Neither calculated nor measured, every value below is a machine-learned model's estimate of what the named method would find. Some random noise has been added.

According to ML-HSE06, the binding energy (energy released when two neutral defects form a neutral pair) for the Fe interstitial and substitutional Mg on the Ge site in adjacent positions in the SiGe lattice equals about 1.8 eV.
Method: ML-HSE06; property: stepwise interstitial binding energy; structure: Ge (Fd-3m) containing the O_i defect attached to a complex of one vacancy and two Ga on adjoining lattice sites (remark: all defects neutral); value: 2.7 eV.
Our ML-HSE06 estimate of the binding energy of the added interstitial for Ge containing one Fe atom in an interstitial position attached to a monovacancy with four S substituted in its first shell (remark: all defects neutral) is 1.5 eV.
For SiGe, ordered as zinc blende (the real alloy is random) containing Li at an interstitial site and substitutional Cd on the Ge site as nearest neighbours, the defect binding energy (pair and separate parts all uncharged, positive means bound) at the ML-HSE06 level of theory is about 1.7 eV.
Density functional theory with ML-HSE06 puts the pair binding energy (neutral charge states, negative if unbound) for the first-neighbour pair formed by substitutional Co on the Si site and the F_i defect in SiGe at about 1.2 eV.
For an interstitial C atom and interstitial C side by side in germanium, ML-HSE06 gives the neutral-pair binding energy (positive when the pair is more stable than its separate neutral parts) as 2.7 eV.
The ML-HSE06 prediction for the binding energy (neutral pair relative to its separate neutral parts, positive if bound) of SiGe (F-43m) containing B on the Si sublattice and a single Pt atom replacing Ge as nearest neighbours is about -0.12 eV.
In ML-HSE06, the pair binding energy (energy of the isolated neutral defects minus that of the neutral pair) associated with a complex of the Mg_Si substitutional defect and substitutional Y on the Si site at nearest-neighbour separation in SiGe (F-43m) is 0.8 eV.
ML-HSE06 incremental binding energy (separate cluster and interstitial minus the combined complex, all neutral) for a cluster of one Bi substituted next to a vacancy in Si after capturing the W interstitial: about 2.5 eV.
ML-HSE06 binding energy of the added interstitial for germanium containing one B atom in an interstitial position attached to a complex of one vacancy and one Al on adjoining lattice sites (remark: all defects neutral): 5.0 eV.
The ML-HSE06 functional places the pair binding energy for a pair of adjacent defects in Si (Fd-3m) comprising interstitial vanadium and one As atom in place of a host Si atom (remark: all defects neutral) at about 0.4 eV.
For vanadium at an interstitial site immediately neighbouring a single Na atom replacing Ge in SiGe (F-43m), ML-HSE06 gives the pair binding energy (neutral charge states, negative if unbound) as 2.4 eV.
At the ML-HSE06 level, the interstitial trapping energy for Ge (Fd-3m) containing the Zr interstitial attached to the vacancy-centred SeV cluster (remark: all defects neutral) is 2.78 eV.
In the ML-HSE06 description of an interstitial S atom held at a vacancy decorated with four Zn on adjacent substitutional sites in Ge, the sequential binding energy (energy with which the preformed neutral cluster holds one further neutral interstitial) is 5.4 eV.
The total neutral-cluster binding energy for a complex of one vacancy and one C and one Bi on adjoining lattice sites in germanium, according to ML-HSE06, is about 1.9 eV.
ML-HSE06 predicts the total vacancy-dopant binding energy for the InAl2V complex in germanium (remark: all defects neutral) to be about 2.1 eV.
If you need the binding energy (separated minus paired, all defects neutral) for the N-on-Ge substitution and S on the Si sublattice side by side in SiGe, ML-HSE06 gives about 2.79 eV.
ML-HSE06 binding energy (separated minus paired, all defects neutral) for the nearest-neighbour configuration of the Zr_Si substitutional defect and Mg occupying one Si site in silicon: 1.8 eV.
